Estimates, from a fitted model

The ML-estimated total thermal conductivity of LiO3OsS (Pnma) takes the value 4.27 W/(m K). The ML-estimated direct gap of Ge0.4985Sn0.4985Se takes the value 1.28 electronvolts. The ML-estimated volume per atom of potassium rubidium bromide (K0.6Rb0.4Br) takes the value 38.1 Å³. The ML-estimated energy gap of strontium barium ruthenium oxide (Sr0.25Ba0.75RuO3) takes the value 0.33 eV. The ML-estimated effective electron mass of zinc yttrium oxide (ZnY2O4) takes the value 0.56 m₀. The ML-estimated volume per atom of Cu2La3S14Sb3 takes the value 23.0 Å³. The ML-estimated formation enthalpy of FOTb takes the value -4.19 eV/atom. The ML-estimated energy gap of BaSnO1.3Se1.7 takes the value 2.00 eV. The ML-estimated relative permittivity of lanthanum manganese selenide (LaMnSe3) (Pnma) takes the value 18. The ML-estimated fusion temperature of LuCd2 takes the value 1288 kelvin. The ML-estimated volume per atom of As2InLiO7 takes the value 12.67 Å³. The ML-estimated work function of Mn0.1N0.9O4.222 takes the value 6.08 eV.